Surrogate-model predictions (not calculations).

Q: What does ML-r2SCAN give for Pt4Ge5 [P2_1/m, monoclinic]?
A: The bulk modulus is 148 GPa.

Task: estimate the ML-r2SCAN result for CaBeGe [P6_3/mmc, hexagonal].
Answer: bulk modulus 63 GPa